Estimated by a model fitted to DFT

surrogate r²SCAN+rVV10 run on Pm-3m ZrRu(100) on P4/mbm Hf3Ge2(111) finished: work of separation per unit area = 4.89 J/m^2
surrogate r²SCAN+rVV10 run on Pnma SrZrO3(001) on F-43m BeS(110) finished: work of separation per unit area = 1.78 J/m^2
surrogate r²SCAN+rVV10 run on R-3 CaPtF6(11-20) on Fm-3m SrS(100) finished: work of separation per unit area = 0.91 J/m^2
surrogate r²SCAN+rVV10 run on Ba(110) bonded to Al-ended Ti2AlC(0001) (remark: this method has passed no lab check, and failed one on pairs that react) finished: interface separation energy = 1.49 J/m^2
surrogate r²SCAN+rVV10 run on hexagonal VB2(10-12)/orthorhombic SrNbO3(101) finished: work of separation per unit area = 3.73 J/m^2
surrogate r²SCAN+rVV10 run on hexagonal NiSb(10-10)/cubic Cu3Au(100) finished: work of separation per unit area = 2.13 J/m^2
surrogate r²SCAN+rVV10 run on bcc Na(110)/hexagonal Mn5Ge3(10-10) finished: work of separation per unit area = 1.17 J/m^2
surrogate r²SCAN+rVV10 run on cubic Ba3SnO(100)/Ruddlesden-Popper Ca3Ti2O7(100) (remark: this method failed a lab check: work of separation) finished: work of separation per unit area = 1.29 J/m^2